Estimated by a model fitted to DFT

{"formula": "beta-Si3N4", "case": "pair made of a Li substitutional on Si and a Sn substitutional on Si (Li_Si–Sn_Si)", "xc": "estimated hybrid DFT (HSE06)", "binding energy Eb for neutral defects (positive = bound) [eV]": 0.42}
{"formula": "MoS2", "sg": "P63/mmc", "case": "Ru migration by the interstitial mechanism, bulk 2H, charge +3", "xc": "ML-predicted DFT (r2SCAN)", "migration barrier [eV]": 1.32}
{"formula": "HfSiO4", "sg": "I4_1/amd", "case": "pair made of a Be substitutional on Si and a F substitutional on O (Be_Si–F_O)", "xc": "surrogate hybrid DFT (HSE06)", "binding energy Eb for Fermi level at the conduction band minimum (positive = bound) [eV]": -0.8}
{"formula": "wurtzite AlN", "sg": "P6_3mc", "case": "pair made of a Cl substitutional on N and a Na substitutional on Al (Cl_N–Na_Al)", "xc": "surrogate hybrid DFT (HSE06)", "binding energy Eb for (Cl_N-Na_Al)⁰ from Cl_N²⁺ + Na_Al²⁻ (positive = bound) [eV]": 2.83}
{"formula": "cubic Y2O3", "sg": "Ia-3", "case": "pair made of a Nb substitutional on Y and a Ta substitutional on Y (Nb_Y–Ta_Y)", "xc": "ML-predicted hybrid DFT (HSE06)", "binding energy Eb for (Nb_Y-Ta_Y)⁰ from Nb_Y⁰ + Ta_Y⁰ (positive = bound) [eV]": 0.43}
{"formula": "2H-WSe2", "case": "pair made of a Sr substitutional on W and interstitial K (Sr_W–K_i)", "xc": "estimated hybrid DFT (HSE06)", "binding energy Eb for (Sr_W-K_i)²⁻ from Sr_W³⁻ + K_i¹⁺ (positive = bound) [eV]": 1.19}
{"formula": "monoclinic ZrO2", "sg": "P2_1/c", "case": "pair made of a Ta substitutional on Zr and interstitial N (Ta_Zr–N_i)", "xc": "ML-predicted hybrid DFT (HSE06)", "binding energy Eb for neutral defects (positive = bound) [eV]": 2.41}
{"formula": "ZrSiO4", "sg": "I4_1/amd", "case": "pair made of a Sc substitutional on Zr and interstitial F (Sc_Zr–F_i)", "xc": "estimated hybrid DFT (HSE06)", "binding energy Eb for neutral defects (positive = bound) [eV]": 1.07}
{"formula": "rhombohedral LaAlO3", "case": "pair made of a Ta substitutional on La and the O self-interstitial (Ta_La–O_i)", "xc": "surrogate hybrid DFT (HSE06)", "remark": "shallow levels aren't counted", "(1-/0) thermodynamic transition level above the valence band edge [eV]": 4.36}
{"formula": "HfO2", "sg": "Pca21", "case": "Ba on Hf's site next to C on O's site", "xc": "ML-estimated hybrid DFT (HSE06)", "remark": "shallow levels aren't counted", "(0/2+) thermodynamic transition level above the valence band edge [eV]": 3.3}
{"formula": "2H-WS2", "sg": "P63/mmc", "case": "Ti on W's site next to interstitial Mn", "xc": "ML-hybrid DFT (HSE06)", "binding energy Eb for Fermi level at the valence band maximum (positive = bound) [eV]": 1.48}
{"formula": "β-Ga2O3", "case": "pair made of a Li substitutional on Ga and interstitial Na (Li_Ga–Na_i)", "xc": "estimated hybrid DFT (HSE06)", "binding energy Eb for (Li_Ga-Na_i)²⁺ from Li_Ga¹⁺ + Na_i¹⁺ (positive = bound) [eV]": 0.28}
{"formula": "3C-SiC", "sg": "F-43m", "case": "diffusion of interstitial Hf, singly positive", "xc": "ML-predicted hybrid DFT (HSE06)", "migration barrier [eV]": 1.88}
{"formula": "rutile SnO2", "sg": "P4_2/mnm", "case": "pair made of an As substitutional on O and a Fe substitutional on Sn (As_O–Fe_Sn)", "xc": "estimated hybrid DFT (HSE06)", "binding energy Eb for Fermi level at the valence band maximum (positive = bound) [eV]": 0.01}
{"formula": "ZnS", "sg": "F-43m", "case": "Co migration by the interstitial mechanism, zinc-blende, charge 0", "xc": "surrogate DFT (r2SCAN)", "migration barrier [eV]": 0.46}
{"formula": "rutile TiO2", "sg": "P4_2/mnm", "case": "pair made of an In substitutional on Ti and interstitial Co (In_Ti–Co_i)", "xc": "surrogate hybrid DFT (HSE06)", "binding energy Eb for (In_Ti-Co_i)³⁺ from In_Ti⁰ + Co_i³⁺ (positive = bound) [eV]": 0.26}
{"formula": "diamond cubic Si", "sg": "Fd-3m", "case": "Te on Si's site next to interstitial Co", "xc": "estimated hybrid DFT (HSE06)", "binding energy Eb for (Te_Si-Co_i)⁰ from Te_Si⁰ + Co_i⁰ (positive = bound) [eV]": 0.45}
{"formula": "InGaZnO4", "sg": "P2/m", "case": "Sn on Zn's site next to Ta on Zn's site, an ordered alloy", "xc": "ML-estimated hybrid DFT (HSE06)", "binding energy Eb for (Sn_Zn-Ta_Zn)³⁺ from Sn_Zn²⁺ + Ta_Zn¹⁺ (positive = bound) [eV]": -0.47}
{"formula": "α-GaN", "case": "pair made of a Be substitutional on Ga and interstitial H (Be_Ga–H_i)", "xc": "ML-estimated hybrid DFT (HSE06)", "binding energy Eb for Fermi level at the conduction band minimum (positive = bound) [eV]": 0.91}
{"formula": "cubic BAs", "case": "pair made of interstitial Cu and interstitial K (Cu_i–K_i)", "xc": "surrogate hybrid DFT (HSE06)", "binding energy Eb for (Cu_i-K_i)⁰ from Cu_i¹⁻ + K_i¹⁺ (positive = bound) [eV]": 0.95}
{"formula": "α-quartz SiO2", "case": "pair made of a Li substitutional on Si and a Lu substitutional on Si (Li_Si–Lu_Si)", "xc": "surrogate hybrid DFT (HSE06)", "remark": "shallow levels aren't counted", "(1-/0) thermodynamic transition level above the valence band edge [eV]": 2.47}
{"formula": "zinc-blende GaAs", "sg": "F-43m", "case": "Cu on Ga's site next to Mn on Ga's site", "xc": "ML-hybrid DFT (HSE06)", "remark": "shallow levels aren't counted", "(2-/1-) thermodynamic transition level above the valence band edge [eV]": 0.57}
{"formula": "zinc-blende InP", "sg": "F-43m", "case": "Se on P's site next to Ti on In's site", "xc": "ML-predicted hybrid DFT (HSE06)", "remark": "shallow levels aren't counted", "(1+/2+) thermodynamic transition level below the conduction band edge [eV]": 0.88}
{"formula": "sapphire (Al2O3)", "case": "pair made of a C substitutional on O and a Sn substitutional on Al (C_O–Sn_Al)", "xc": "surrogate hybrid DFT (HSE06)", "binding energy Eb for (C_O-Sn_Al)⁴⁺ from C_O³⁺ + Sn_Al¹⁺ (positive = bound) [eV]": -0.86}
{"formula": "rutile GeO2", "sg": "P42/mnm", "case": "interstitial Cr next to interstitial F", "xc": "ML-estimated hybrid DFT (HSE06)", "binding energy Eb for (Cr_i-F_i)¹⁺ from Cr_i²⁺ + F_i¹⁻ (positive = bound) [eV]": 1.33}
{"formula": "sinoite (Si2N2O)", "case": "pair made of a Re substitutional on Si and interstitial H (Re_Si–H_i)", "xc": "ML-estimated hybrid DFT (HSE06)", "binding energy Eb for (Re_Si-H_i)¹⁺ from Re_Si⁰ + H_i¹⁺ (positive = bound) [eV]": 0.61}
{"formula": "bixbyite In2O3", "case": "pair made of a Mo substitutional on In and a Si substitutional on O (Mo_In–Si_O)", "xc": "surrogate hybrid DFT (HSE06)", "remark": "shallow levels aren't counted", "(1+/2+) thermodynamic transition level above the valence band edge [eV]": 2}
{"formula": "ZrN", "sg": "Fm-3m", "case": "Sn migration by the vacancy mechanism, rock-salt, on N's site, paired with a vacancy of N", "xc": "ML-DFT (r2SCAN)", "migration barrier [eV]": 4.02}
{"formula": "rock-salt MgO", "case": "pair made of an Y substitutional on Mg and the O self-interstitial (Y_Mg–O_i)", "xc": "ML-estimated hybrid DFT (HSE06)", "binding energy Eb for Fermi level at the conduction band minimum (positive = bound) [eV]": 1.47}
{"formula": "HfZrO4", "sg": "Pc", "case": "Ag on Hf's site next to Li on Hf's site, an ordered alloy", "xc": "ML-estimated hybrid DFT (HSE06)", "binding energy Eb for (Ag_Hf-Li_Hf)⁵⁻ from Ag_Hf²⁻ + Li_Hf³⁻ (positive = bound) [eV]": -0.33}
{"formula": "cuprite (Cu2O)", "case": "pair made of a C substitutional on O and interstitial H (C_O–H_i)", "xc": "ML-predicted hybrid DFT (HSE06)", "binding energy Eb for (C_O-H_i)⁰ from C_O⁰ + H_i⁰ (positive = bound) [eV]": 1.14}
{"formula": "wurtzite ZnO", "sg": "P6_3mc", "case": "pair made of an Al substitutional on Zn and interstitial Cr (Al_Zn–Cr_i)", "xc": "ML-estimated hybrid DFT (HSE06)", "remark": "shallow levels aren't counted", "(1+/2+) thermodynamic transition level above the valence band edge [eV]": 1.79}